Crystal & Space group & System & Functional & IP [eV] \\
\hline
Ge$_2$O$_7$Sc$_2$ & C2/m, monoclinic & (010) surface, from the bulk band edges & ML-HSE06 hybrid DFT & 8.15 \\
AuBaFSe & Cmme, orthorhombic & (151) surface, from the bulk band edges & ML-HSE06 hybrid DFT & 4.51 \\
Au$_5$BiS$_4$ & P-1, triclinic & (001) surface, from the bulk band edges & ML-r²SCAN+rVV10 & 5.39 \\
AlI$_4$Li & Pnma, orthorhombic & (011) surface, from the bulk band edges & ML-r²SCAN+rVV10 & 6.70 \\
HfNi$_2$O$_4$ & P2$_1$/c, monoclinic & (001) surface, from the bulk band edges & ML-HSE06 hybrid DFT & 6.74 \\
AcO$_3$Sc & Pbcm, orthorhombic & (100) surface, from the bulk band edges & ML-HSE06 hybrid DFT & 6.64 \\
Br$_4$CsS$_2$ & P-1, triclinic & (01-1) surface, from the bulk band edges & ML-r²SCAN+rVV10 & 6.05 \\
Ba$_3$MgMo$_2$O$_8$ & P2$_1$/c, monoclinic & (100) surface, from the bulk band edges & ML-r2SCAN meta-GGA & 2.94 \\
Ba$_3$In$_2$Sb$_4$ & Pnnm, orthorhombic & (120) surface, from the bulk band edges & ML-r²SCAN+rVV10 & 3.53 \\
BaCuO$_8$Se$_2$ & R-3, rhombohedral & (0001) surface, from the bulk band edges & ML-HSE06 hybrid DFT & 7.12 \\
Mg2Co3AlS8 & R-3m & (01-18) surface, from the bulk band edges & ML-r2SCAN meta-GGA & 5.98 \\
CuInCr4Se8 & F-43m & (110) surface, from the bulk band edges & ML-r²SCAN+rVV10 & 5.34 \\
CdAlSbSe & Pm & (102) surface, from the bulk band edges & ML-HSE06 hybrid DFT & 5.41 \\
F$_6$HfSn & Fm-3m, cubic & (111) surface, from the bulk band edges & ML-HSE06 hybrid DFT & 7.59 \\
SrNb2O6 & C2221 & (011) surface, from the bulk band edges & ML-r2SCAN meta-GGA & 7.20 \\
CFeNaO$_6$Se & R3, rhombohedral & (10-14) surface, from the bulk band edges & ML-HSE06 hybrid DFT & 7.75 \\